Neural-network predictions (not simulated directly):

compound; space group; case; method; work function Φ [eV]
Al5Si(010); No. 65; -; ML-r²SCAN; 4.3
CaY5Mg4; P4/mmm; (110) surface; ML-r²SCAN; 3.4
Pt2CuAl; P4/mmm; (101) surface; ML-r²SCAN; 4.8
Sn8IrY2(001); No. 123; -; ML-r²SCAN; 4.3